* Y3Ga4Al (P4/mmm): ML-DFT-r2SCAN permittivity at 633 nm (ε2) 27.5
* Pt2MgIr3Zn4 (P-4m2): ML-DFT-r2SCAN permittivity at 633 nm (ε2) 20.1
* Pd5AuAs (#123): ML-DFT-r2SCAN permittivity at 633 nm (ε2) 17.6
* LuIr2Sn2 (#129): ML-DFT-r2SCAN permittivity at 633 nm (ε2) 16.4
* Mg6Ga12Co3Ni4Pd2 (#164): ML-DFT-r2SCAN permittivity at 633 nm (ε2) 18.1
* CaPt2In2 (P21/m): ML-DFT-r2SCAN permittivity at 633 nm (ε2) 14.7
* Mg5Sn2Ga5 (#12): ML-DFT-r2SCAN permittivity at 633 nm (ε2) 27.4
* La2Pd3SnGe4 (#115): ML-DFT-r2SCAN permittivity at 633 nm (ε2) 20.7